Predictions of a model fitted to DFT for materials that may not exist (not first-principles results):

* Zn<sub>3</sub>V<sub>2</sub>Si<sub>4</sub>O<sub>14</sub> (space group No. 15): ML-HSE predicted energy gap 3.27 eV
* Sn<sub>2</sub>Ta<sub>2</sub>O<sub>7</sub> (space group No. 1): ML-HSE predicted energy gap 2.58 eV
* Rb<sub>2</sub>BeSiO<sub>4</sub> (space group No. 1): ML-HSE predicted energy gap 5.96 eV
* PtSi<sub>39</sub>C<sub>40</sub> (space group No. 11): ML-HSE predicted energy gap 1.19 eV
* Cs<sub>2</sub>PoI<sub>6</sub> (space group No. 87): ML-HSE predicted energy gap 2.33 eV
* BaNi<sub>2</sub>F<sub>8</sub> (space group No. 5): ML-HSE predicted energy gap 2.91 eV
* Sc2Si2O7 (space group C2/c): ML-GW (G0W0 from HSE06) predicted energy gap 8.31 eV
* Ti2H5LiO4Ta (space group P21/c): ML-HSE predicted energy gap 0.98 eV
* Ba<sub>3</sub>Si<sub>6</sub>O<sub>6</sub>(GeN<sub>2</sub>)<sub>3</sub>N<sub>4</sub> (space group No. 143): ML-PBE0 predicted energy gap 5.82 eV
* BaSn3Te4 (space group Cm): ML-DD-r2SCANH with spin-orbit coupling predicted energy gap 0.77 eV
* CdTi(PO4)2 (space group P1): ML-HSE predicted energy gap 4.29 eV
* Ta4CuSb2As8Se (space group P-4m2): ML-HSE predicted energy gap 0.00 eV